Estimates only: a machine-learned model predicted what each named method would give, and no value below is a calculation or measurement. Some random noise has been added.

The predicted complex binding energy (sum of the two neutral formation energies minus that of the neutral pair) for the nearest-neighbour configuration of P substituting for N and the Cr interstitial in wurtzite GaN, using ML-HSE06, is 1.2 eV.
The ML-HSE06 number for the neutral-pair binding energy of a single Mo interstitial with vanadium at a site normally held by In as its nearest neighbour in InGaAs2 is about 1.9 eV.
The table lists the ML-HSE06 pair binding energy (energy of the isolated neutral defects minus that of the neutral pair) for Y at a site normally held by Si and Se at a site normally held by N in adjacent positions in the β-Si3N4 lattice as 5.6 eV.
Result for the nearest-neighbour pair of Br at a site normally held by Se and the Al adatom in monolayer MoSe2, ML-HSE06 level, defect-pair binding energy (all species neutral, positive for attraction): 3.1 eV.
System: an interstitial B atom and one Nb atom in place of a host Ge atom side by side in GeO2 (P3121) (remark: all defects neutral); functional: ML-HSE06; binding energy: about 0.4 eV.
Within ML-HSE06, the pair stabilization energy (energy saved by combining two neutral defects into a neutral complex) for substitutional Bi on the C site and an extra Zr atom between lattice sites side by side in 3C-SiC comes to 0.35 eV.
ML-HSE06 puts the neutral-pair binding energy (positive when the pair is more stable than its separate neutral parts) for one Mn atom in place of a host W atom and Co occupying one W site on neighbouring sites in monolayer WS2 at 1.01 eV.
The value we adopt for the ML-HSE06 defect-pair binding energy (all species neutral, positive for attraction) of GaSb containing a single Co atom replacing Ga and Hf at an interstitial site as nearest neighbours is 2.1 eV.
Property: binding energy (neutral pair relative to its separate neutral parts, positive if bound); system: Ca at a site normally held by Ti and a single Sc interstitial side by side in TiO2 (P42/mnm); ML-HSE06 value: 4.6 eV.
We consider the S_i defect as a nearest neighbour of Zn occupying one Ga site in GaP, for which the ML-HSE06 binding energy (neutral pair relative to its separate neutral parts, positive if bound) is about 0.94 eV.
With the ML-HSE06 functional, the association energy (energy released on pairing, with all species neutral) for a vacancy on the Hf sublattice and substitutional Br on the O site in adjacent positions in the HfO2 (Pca21) lattice works out to about 7.23 eV.
Our ML-HSE06 estimate of the pair stabilization energy (energy saved by combining two neutral defects into a neutral complex) for a single Cd atom replacing B and Cl at a site normally held by As side by side in zinc-blende BAs is 3.04 eV.
For the nearest-neighbour configuration of a single Se atom replacing O and the Hf_i defect in ZrO2 (P21/c) (remark: all defects neutral), we find the ML-HSE06 defect-defect binding energy to be 0.0 eV.
ML-HSE06 pair dissociation energy (energy needed to split the neutral pair into isolated neutral defects) for a defect pair in zinc-blende AlAs with substitutional Te on the As site next to the S_As substitutional defect: 0.8 eV.
The value we adopt for the ML-HSE06 binding energy (neutral pair relative to its separate neutral parts, positive if bound) of Fe at an interstitial site paired with the Si monovacancy at nearest-neighbour distance in orthorhombic Si2N2O is about 10.4 eV.
System: Si3N4 (P63/m) with one B atom in an interstitial position sitting right next to Sn at a site normally held by Si; functional: ML-HSE06; binding energy (cost of moving the two defects far apart, all species neutral): about 1.1 eV.
For the first-neighbour pair formed by the Li_Zn substitutional defect and the S_O substitutional defect in wurtzite ZnO, the association energy (energy released on pairing, with all species neutral) at the ML-HSE06 level of theory is 0.78 eV.
